These calculated values have been blurred a little, so none is exact

We ran approximate HSE06 on B on Al's site next to Mg on Al's site in wurtzite AlN (P63mc) and found that its binding energy of the complex (> 0 is attractive) for Fermi energy at the conduction band edge is 0.56 eV.
We ran approximate HSE06 on Si-site C complexed with a vacant Si site in zinc-blende SiGe (ordered mixed crystal) (remark: C_Si–v_Si(+2) can rearrange into a lower defect; C_Si–v_Si can rearrange into a lower defect; at or just beyond a band edge in HSE06) and found that its transition level ε(+2/+1) measured from the VBM is -0.35 eV.
We ran approximate HSE06 on Ga on Hf's site next to La on Zr's site in HfZrO4 (Pc) (an ordered alloy) (remark: some electrons of Ga_Hf–La_Zr(-4) may be the host's own; the host may rearrange around Ga_Hf–La_Zr(-4); some electrons of Ga_Hf(-3) may be the host's own; the host may rearrange around Ga_Hf(-3)) and found that its binding energy of the complex (> 0 is attractive) for Ga_Hf′′′ + La_Zr′ ⇌ (Ga_Hf-La_Zr)′′′′ is -0.37 eV.
We ran approximate HSE06 on a vacant Hf site complexed with an interstitial H atom in hafnium oxide (HfO2) (Pca21, No. 29) (remark: the host may rearrange around v_Hf–H_i(+2); a lower state of v_Hf–H_i(+2) may be missing; v_Hf(0) can rearrange into a lower defect; the host may rearrange around v_Hf(0); v_Hf can rearrange into a lower defect) and found that its binding energy of the complex (> 0 is attractive) for Va_Hf^× + H_i^• + h⁺ ⇌ (Va_Hf-H_i)^•• is 1.49 eV.